Task: estimate the ML-r2SCAN+rVV10 result for Be$_2$GeSiAs$_4$(0 1 0) [Pc, no. 7].
Answer: ionization potential 5.21 eV

Task: estimate the ML-HSE result for Nb$_4$MoS$_{10}$ [R3m, no. 160].
Answer: estimated band gap 0.00 eV

Q: What does ML-r2SCAN+rVV10 with HSE06 band edges give for Fm-3m KF(100) on C2/c ZnSiO3(100), fit 3?
A: The valence offset (film less substrate) is -1.72 eV.

Task: estimate the ML-r2SCAN+rVV10 result for Ba8PdBi5 [I-4].
Answer: bulk modulus 27.5 GPa

Task: estimate the ML-r²SCAN result for CaTcO$_3$ [Pm$\bar{3}$m, no. 221].
Answer: estimated band gap 1.34 eV

Task: estimate the ML-r2SCAN with HSE06's shift result for amorphous Ge$_{0.67}$Sr$_{0.33}$O$_{1.67}$ (remark: a learned potential made the glass; this method failed a lab check).
Answer: estimated Tauc gap 4.39 eV

Q: What does ML-r2SCAN+U and HSE06 give for Sr$_8$Mg$_3$Zn$_9$O$_{20}$ [Immm, no. 71]?
A: The static dielectric constant is 18.3.

Q: What does ML-r²SCAN give for NaAgSe(1 1 3) [P4/nmm, no. 129]?
A: The ionization potential is 4.27 eV.

Task: estimate the ML-r2SCAN+rVV10 with HSE06 band edges result for Pbcn Mo2C(111) on I41/amd YVO4(110) (remark: this method failed a lab check).
Answer: electron barrier 0.41 eV

Q: What does ML-r2SCAN+rVV10 give for AgCaCl$_3$ [Cm, no. 8]?
A: The hole mass is 3.5 m_e.

Q: What does ML-HSE give for the (1-11) surface of RbMoF6 [P-1] (from the bulk band edges)?
A: The ionization potential is 7.49 eV.

Q: What does ML-HSE give for a N interstitial in ordered In$_{0.25}$Ga$_{0.75}$N [Cm, no. 8] (remark: further charges may be stable)?
A: The transition level above valence band (+1/0) is 1.67 eV.

Q: What does ML-r²SCAN give for Cd solute in Ni at 900 K?
A: The free energy of segregation to grain boundaries is -0.72 eV.

Task: estimate the ML model of a learned potential result for amorphous SiAlSrO$_x$N$_y$ (Si:Al:Sr = 48:39:13, O:N = 73:27).
Answer: density 3.01 g/cm³

Task: estimate the ML-DD-RSH-CAM result for Ni on the Sc site in ScInTe$_3$ [R3m, no. 160] (remark: further charges may be stable).
Answer: transition level above valence band (0/-1) 0.08 eV

Task: estimate the ML-r2SCAN+rVV10 result for Rb4Y3InCo4S12 [C2].
Answer: hole mass 6.0 m_e